Approximate values from a learned model for real and hypothetical materials.

We ran ML-hybrid DFT (HSE06) on K$_3$LaAc$_2$S$_6$ (space group C2/m) and found that its estimated electronic band gap is 3.71 eV.
When V$_5$Mo$_2$O$_{19}$ (space group Pm) is calculated with ML-r²SCAN+U, the effective mass of a hole (m*$_h$) is 5.2 m₀.
When Al$_2$O$_3$–SiO$_2$–TiO$_2$–Y$_2$O$_3$ glass (54.3 mol% Al$_2$O$_3$, 25.2 mol% SiO$_2$, 17.3 mol% TiO$_2$, 3.1 mol% Y$_2$O$_3$) is calculated with ML-r²SCAN+rVV10 (remark: a learned potential made the glass), the ρ is 3.22 g/cc.
We ran ML-r²SCAN with HSE06's shift on Ge$_{18}$Si$_{45}$Sb$_{37}$ glass (at.%) (remark: a learned potential made the glass; this method failed a lab check) and found that its estimated Tauc band gap is 0.55 eV.